Read every value below as a machine-learned estimate of what the stated method would give, not as a calculation or measurement. Some random noise has been added.

Evaluating the interfacial work of separation (both surfaces relaxed, impurity retained by the one that binds it more strongly) for Na(110)/Si-ended CoSi(111) with an amount of C equivalent to 1.70 ML between film and substrate (remark: not checked against measurements) with ML-estimated DFT (r2SCAN) gives 1.6 J/m2.
The ML-estimated r²SCAN+rVV10 functional places the separation energy per unit area (after relaxation, impurity kept on the side that minimizes the energy) for Ir(111) bonded to ZnO(101̄0) with 13.9 Ti atoms per square nanometre in between (remark: this method failed a lab check: a work of adhesion's change between two substrates) at 3.47 J/m2.
For the Pt(111)/rutile-structured TiO₂(110) interface after the addition of 0.58 ML of B (remark: this method failed a lab check: a work of adhesion's change between two substrates), ML-estimated r²SCAN+rVV10 gives the work of separation (relaxed, with the impurity staying on whichever surface gives the lower energy) as 2.2 J/m2.
For OsO₂(110) coated with TiN(001), with C at 0.40 monolayer coverage at the boundary (remark: not checked against measurements), ML-estimated DFT (r2SCAN) gives the relaxed work of separation as 0.8 J/m2.
Property: relaxed work of separation (cost per unit area of detaching the film, with the impurity on the more favourable face); system: the CuPd(110)-on-PbF₂(111) interface carrying 2.5 atoms/nm² of N (remark: this method failed a lab check: a work of adhesion's change between two substrates); ML-estimated r²SCAN+rVV10 value: about 0.6 J/m2.
For Pd(001) on TiN(001) with 7.0 Si atoms per square nanometre where the two meet (remark: this method has passed no lab check, and failed one on pairs that react), the relaxed film-substrate work of separation at the ML-estimated r²SCAN+rVV10 level of theory is 1.61 J/m2.
Based on ML-estimated r²SCAN+rVV10, the relaxed adhesion energy (work per area to split the interface, minimized over which surface keeps the impurity) for the Nb(110)/MgTiO₃(101̄4) boundary decorated with 8.0 atoms of H per square nanometre (remark: this method failed a lab check: a work of adhesion's change between two substrates) is estimated at 1.52 J/m2.
The ML-estimated r²SCAN+rVV10 data give the work of separation (relaxed separated slabs minus the joined interface, per unit area, with the impurity on its preferred side) for NiAl(110)/HfSi₂(101) with Mn impurities at 9.4e14 cm⁻² between film and substrate (remark: this method has passed no lab check, and failed one on pairs that react) as about 3.6 J/m2.
Result for SrO(001) coated with Cu₃Au(111), with P impurities at 1.1e15 cm⁻² at the boundary (remark: this method failed a lab check: a work of adhesion's change between two substrates), ML-estimated r²SCAN+rVV10 level, relaxed work of separation (impurity left on the energetically preferred surface): 0.8 J/m2.
